# A fitted model's guesses (not first-principles results)

Calculations on AsBa3Na3P2 [P-62m, no. 189] with ML-r2SCAN and r2SCAN+rVV10 yield a clamped-ion dielectric permittivity ε(∞) of 7.54.
Calculations on Ge9Hg8S20Sn3 [P-4m2, no. 115] with ML-r2SCANh yield a clamped-ion dielectric permittivity ε(∞) of 7.64.
With ML-HSE06, we obtain for AgNb3O8 [C2/m, no. 12] a clamped-ion dielectric permittivity ε(∞) of 4.71.
With ML-r2SCAN and r2SCAN+rVV10, we obtain for BaMgS3Sn [P21/m, no. 11] a clamped-ion dielectric permittivity ε(∞) of 5.52.
With ML-r2SCAN, we obtain for Ca6MoO12W [Fm-3m, no. 225] an electronic part of the relative permittivity at the r²SCAN level of 4.04.
With ML-HSE06, on the structure from r2SCAN+U+rVV10, we obtain for CrMoNa2O4 [P2/m, no. 10] a clamped-ion dielectric permittivity ε(∞) of 4.33.
Calculations on Ba32S7SeTe24 [P-1, no. 2] with ML-r2SCAN yield an electronic part of the relative permittivity at the r²SCAN level of 5.15.
With ML-r2SCAN, we obtain for O3SrTi [Pnma, no. 62] an electronic part of the relative permittivity at the r²SCAN level of 5.56.
Calculations on Ba3CaGeN4 [P-62c, no. 190] with ML-HSE06 yield a clamped-ion dielectric permittivity ε(∞) of 5.65.
With ML-HSE06, we obtain for MgNa4O6Te [C2, no. 5] a clamped-ion dielectric permittivity ε(∞) of 2.82.
With ML-r2SCAN and r2SCAN+rVV10, we obtain for P2O3 [P21] a clamped-ion dielectric permittivity ε(∞) of 3.37.
Calculations on O7PtTa2 [P21/c, no. 14] with ML-HSE06 yield a clamped-ion dielectric permittivity ε(∞) of 5.58.
With ML-r2SCAN, we obtain for Cu3LiS2 [P2/c, no. 13] an electronic part of the relative permittivity at the r²SCAN level of 8.7.
With ML-r2SCAN and r2SCAN+rVV10, we obtain for GaS2Tl [I4/mcm, no. 140] a clamped-ion dielectric permittivity ε(∞) of 7.27.
With ML-r2SCANh, we obtain for GeHfO6Zn2 [P-1, no. 2] a clamped-ion dielectric permittivity ε(∞) of 3.75.
Calculations on AsBaO6Re [Cc, no. 9] with ML-r2SCAN yield an electronic part of the relative permittivity at the r²SCAN level of 3.71.